The numbers that follow are not calculations or measurements: all are machine-learned estimates of what the specified method would give. Some random noise has been added.

In estimated r2SCAN, the interfacial dopant segregation energy associated with the Cr/Si(001) interface with an extra Zr atom between lattice sites (remark: an idealized interface) is -3.4 eV.
For an extra Cl atom between lattice sites placed at the amorphous Lu0.8Nb0.2O1.7-on-Ge(001) interface (remark: an idealized interface; a learned potential made the glass), we find the estimated r2SCAN dopant segregation energy to be -3.79 eV.
Estimated r2SCAN puts the segregation energy (negative when the best interface site is more stable than a site inside the semiconductor) for the In-on-Ge substitution sitting between the Bi film and the Ge(001) surface (remark: an idealized interface) at -0.6 eV.
We report the estimated r2SCAN segregation energy per atom (most stable interface position minus a position inside the semiconductor) for a substitutional Zn atom at the junction of amorphous Ta0.8Zr0.2O2.4 and SiGe3(001) (remark: an idealized interface; a learned potential made the glass) as 0.0 eV.
The segregation energy obtained with estimated r2SCAN for P on the Ge sublattice placed at the Sb-on-Ge(001) interface (remark: an idealized interface) is -1.0 eV.
Density functional theory with estimated r2SCAN puts the interface segregation energy (lowest-energy interface site minus semiconductor bulk site) for the Nb_i defect placed at the ZrPt3-on-Ge(110) interface (remark: an idealized interface) at -2.99 eV.
The estimated r2SCAN segregation energy for Te on the Ge sublattice at the boundary between Ge(111) and a film of Pt (remark: an idealized interface) is -2.3 eV.
Within the estimated r2SCAN approximation, the interfacial segregation energy for an interstitial B atom at the boundary between SiGe(110) and a film of TaSi2 (remark: an idealized interface) takes the value -3.14 eV.
For interstitial F at the interface of YCu2 on Si(111) (remark: an idealized interface), the segregation energy per atom (most stable interface position minus a position inside the semiconductor) at the estimated r2SCAN level of theory is -1.93 eV.
This section concerns interstitial Mn where CaSi (CrB type) meets Si(110) (remark: an idealized interface), whose bulk-to-interface segregation energy in estimated r2SCAN is -1.3 eV.
Estimated interfacial segregation energy for the Ti interstitial at the interface of Si(111) with an overlayer of Ir2Si (remark: an idealized interface) (estimated r2SCAN): -3.07 eV.
The estimated r2SCAN segregation energy (dopant energy at the best interface site minus that inside the semiconductor) for P occupying one Si site where ReSi meets SiGe(001) (remark: an idealized interface) is -0.76 eV.
Entry for an interface between TaPt2 and Si(001) containing an interstitial Zr atom (remark: an idealized interface): estimated r2SCAN dopant segregation energy = -2.63 eV.
